Estimates, from a fitted model

Columns: ML-estimated band gap [eV]; ML-estimated Debye temperature θ_D [K]; ML-estimated compression modulus [GPa]; ML-estimated mean atomic volume [Å³ per atom]
Eu2SiS2.4Se1.6: 2.05 235 46 25
CsPb2Cl1.89Br3.11: 3.94 120 15 33
Ce0.49La0.51O1.885: 3.34 426 170 14.4
EuLiSbTe4: 0.54 145 28 31
TeH6C2Br2: 2.78 161 10 15.5
BiBr0.95I0.05O: 2.46 164 42 21
MgRbPS4: 3.61 237 21 26
Na2PtC4I2N4: 3.12 171 15 21
Ba2BiAsO6: 3.02 282 70 17.0
Rb2TeBr4.8I1.2: 1.79 127 15 37
Sb2Mo2Se5S2: 1.12 213 39 23
Eu2ZnSi2S6O: 2.60 290 53 22
Al1.02In1.96Ga1.02P3.99As0.01: 2.21 370 78 23
KTa2.85Nb0.15Se2O12: 3.88 316 60 15.0
Cu1.28Ag0.32Zn1.25Sn0.98Se4: 1.02 233 55 24
Nd3WCl2.1F0.9O6: 3.59 341 110 14.9